These calculated values have been blurred a little, so none is exact.

We consider C migration by the interstitial mechanism in Si2N2O (Cmc21, orthorhombic, charge -2), for which the approximate DFT-r2SCAN energy barrier for migration along [0 0 1] is about 2.2 eV.
For F migration by the interstitial mechanism in SnO2 (P42/mnm, rutile, charge +1), approximate DFT-r2SCAN gives the energy barrier for migration along [1 1 0] as 1.81 eV.
The approximate DFT-r2SCAN energy barrier for migration along [0 0 1] for Fe migration by the interstitial mechanism in ZrSiO4 (I41/amd, zircon-type, charge +3, unpaired electrons: 5) is about 0.45 eV.
In this work, the ΔE_m for migration in the (0 0 1) plane for La-vacancy-assisted migration of La-site Si in hexagonal lanthanum oxide (doubly negative) (remark: The lowest form's or the saddle's largest moves, in the smaller cell and then in HSE06, add up to over 0.8 Å, so HSE06's value is less sure) at the approximate DFT-r2SCAN level is about 2.75 eV.
Turning to Mg migration by the vacancy mechanism in InP (F-43m, zinc-blende, on In's site, paired with a vacancy of In, charge -4) (remark: The guest and the vacancy have formal charges of one sign, so they may repel, and be kept together only by the definition; In r2SCAN a form with the empty site further from the guest, or the host further rearranged, lies up to 0.2 eV below the lowest compact form), the approximate DFT-r2SCAN 3D migration barrier amounts to about 1.73 eV.
With exchange and correlation described by approximate DFT-r2SCAN, the 3D migration barrier for Ag-vacancy-assisted migration of Ag-site Zr in silver is 0.85 eV.
The approximate DFT-HSE06 number for the 3D migration barrier of Sn interstitial migration in gallium phosphide (net charge 0) is 1.64 eV.
The approximate DFT-HSE06 3D migration barrier for Mn interstitial migration in gallium arsenide (doubly positive, unpaired electrons: 5) is 0.82 eV.
This section concerns Au-vacancy-assisted migration of Au-site Cu in gold, whose 3D migration barrier in approximate DFT-r2SCAN is 0.41 eV.
According to approximate DFT-r2SCAN, the ΔE_m for migration in the (0 0 1) plane for Be interstitial migration in 4H-silicon carbide (doubly positive) equals 1.87 eV.
